Properties predicted by machine learning

ML-r²SCAN and PBEsol predicts that Ba13Lu2Ge3O22 (P1) has a max. thickness-shear k² of 0.6 %.

ML-r2SCAN meta-GGA gives tetragonal HgLiNaPS4 (I-4) a max. thickness-shear k² of 11.7 %.

ML-r²SCAN+rVV10 and r²SCAN predicts that Ag6NbVS8 (P-4m2) has a max. thickness-shear k² of 1.2 %.

ML-r2SCAN meta-GGA predicts that wurtzite-kesterite Cu2S4SiZn has a max. thickness-shear k² of 0.4 %.

ML-r²SCAN+U and HSE06 predicts that NiMoSbO6 (P42nm) has a max. thickness-shear k² of 0.3 %.

ML-r2SCAN meta-GGA predicts that Li2BaGe3O8 (P21) has a max. thickness-shear k² of 2.5 %.

ML-r2SCAN meta-GGA predicts that rhombohedral C4CuN4Na3 (R3c) has a max. thickness-shear k² of 8.8 %.

ML-r²SCAN+U+rVV10 and HSE06 predicts that rhombohedral HO2Rh (R3m) has a max. thickness-shear k² of 11.7 %.